Rh(001)/Ta-terminated TaN(0001) (ε-TaN type) interface; ML-r2SCAN+rVV10 (remark: this method failed a lab check); work of interfacial separation per unit area 6.59 J/m²
stack with a mixed oxide of tantalum (50%) and tungsten (50%) between amorphous SiO2 and amorphous HfO2; ML-DFT (r2SCAN) (remark: a learned potential made the glass; this method failed a lab check; the HfO2 is largely crystalline); threshold voltage shift -0.231 V